## tetragonal Sr5AgIn4 (#123)
ML-DFT (r2SCAN) results
K_0: 30.1 GPa

## triclinic ordered HfGe0.125Si0.875 (#2)
ML-r2SCAN, quasi-harmonic to first order results
α_V/3 at 300 K (r2SCAN): 7.6 ×10⁻⁶ K⁻¹